Surrogate-model predictions

{"compound": "Ni (110)/GaF3 (10-14)", "method": "ML-predicted r2SCAN+rVV10", "remark": "this method failed a lab check: work of separation", "work of separation [J/m²]": 1.1}
{"compound": "Co2MnSn (100)/cubic C (111)", "method": "ML-predicted r2SCAN+rVV10", "remark": "this method failed a lab check: work of separation", "work of separation [J/m²]": 5.1}
{"compound": "WSi2 (110)/Rh (111)", "method": "ML-predicted r2SCAN+rVV10", "work of separation [J/m²]": 5.4}
{"compound": "Ga (100)/InF3 (0001)", "method": "ML-predicted r2SCAN+rVV10", "remark": "this method failed a lab check: work of separation", "work of separation [J/m²]": 0.6}
{"compound": "MoP (0001)/TmIn3 (100)", "method": "ML-predicted r2SCAN+rVV10", "work of separation [J/m²]": 3.4}
{"compound": "Pd2B (101)/MgAl2O4 (111)", "method": "ML-predicted r2SCAN+rVV10", "remark": "this method failed a lab check: work of separation", "work of separation [J/m²]": 2.2}
{"compound": "SrZnO2 (001)/BaSiO3 (001)", "method": "ML-predicted r2SCAN+rVV10", "work of separation [J/m²]": 1.3}
{"compound": "Ti6Ge5 (010)/NaRhO2 (0001)", "method": "ML-predicted r2SCAN+rVV10", "remark": "this method failed a lab check: work of separation", "work of separation [J/m²]": 0.9}
{"compound": "PdSi (111)/Li (110)", "method": "ML-predicted r2SCAN+rVV10", "work of separation [J/m²]": 2.2}
{"compound": "Ta2B (001)/LuMg (100)", "method": "ML-predicted r2SCAN+rVV10", "work of separation [J/m²]": 3.4}
{"compound": "TaS3 (10-1)/TaB (001)", "method": "ML-predicted r2SCAN+rVV10", "work of separation [J/m²]": 1.7}
{"compound": "V3B2 (100)/V8N (100)", "method": "ML-predicted r2SCAN+rVV10", "work of separation [J/m²]": 6.1}
{"compound": "Pd7Se2 (10-1)/PdGa (100)", "method": "ML-predicted r2SCAN+rVV10", "work of separation [J/m²]": 2.8}
{"compound": "TaC (100)/ZnO (10-10)", "method": "ML-predicted r2SCAN+rVV10", "remark": "this method failed a lab check: work of separation", "work of separation [J/m²]": 1.6}
{"compound": "P63/mmc Zr3Al3C5(0001) on Fm-3m MgO(100)", "method": "ML-predicted r2SCAN+rVV10", "remark": "this method failed a lab check: work of separation", "work of separation [J/m²]": 1.2}
{"compound": "FeCo (110)/NdPt2 (111)", "method": "ML-predicted r2SCAN+rVV10", "work of separation [J/m²]": 3.5}
{"compound": "Mg (0001)/Ho (10-10)", "method": "ML-predicted r2SCAN+rVV10", "work of separation [J/m²]": 1.8}
{"compound": "Cr3C2 (100)/TiAl (001)", "method": "ML-predicted r2SCAN+rVV10", "work of separation [J/m²]": 6}
{"compound": "ScRh3 (100)/TmTl (110)", "method": "ML-predicted r2SCAN+rVV10", "work of separation [J/m²]": 3.8}
{"compound": "PbBr2 (001)/Zn3Mo2O9 (001)", "method": "ML-predicted r2SCAN+rVV10", "work of separation [J/m²]": 0.4}
{"compound": "I41/amd Sn(110) on R-3m KHoS2(10-14)", "method": "ML-predicted r2SCAN+rVV10", "remark": "this method failed a lab check: work of separation", "work of separation [J/m²]": 0.6}
{"compound": "Pnma BeAl2O4(100) on C2/c SrAl4O7(100)", "method": "ML-predicted r2SCAN+rVV10", "work of separation [J/m²]": 1.9}
{"compound": "La(001) on MgCO3(10−14) (calcite structure)", "method": "ML-predicted r2SCAN+rVV10", "remark": "this method failed a lab check: a work of adhesion's change between two substrates", "work of separation [J/m²]": 0.6}
{"compound": "I4/mcm Ta2B(101) on P-6m2 ZrTe(11-20)", "method": "ML-predicted r2SCAN+rVV10", "work of separation [J/m²]": 2.7}